Estimates, from a fitted model

ML-estimated band gap [eV]
Sr2.85Ba0.15H3BiS3: 1.30
BaHg2P2: 0.84
Ba3Pr2(VO4)4: 3.11
Cu1.76Ag0.24ZnSnSe4: 1.00
LiGa0.15Al0.85O2: 7.11
SrSb0.75As0.25: 0.51
Ba3PrHoO6 (R-3c): 4.19
Cd0.81Hg0.19Se: 1.00
RbZrPO5: 5.32
Li0.8Rb0.2GdO2: 5.68
Ba2YTaSe6: 1.19
Ga1.95Cu0.11Te2.89: 1.07
Rb2B9.96La0.04H6O19: 6.11
Al0.29Ga0.71P: 2.35
Rb2TeBr3N3: 2.93
VHg3O4: 2.09